Surrogate-model predictions

Q: What does ML-estimated HSE06 hybrid DFT give for the C_O–Fe_Hf complex in monoclinic HZO [Pc] (ordered alloy) (remark: shallow levels aren't counted)?
A: The (4+/2+) charge transition level below the CBM is 3 eV.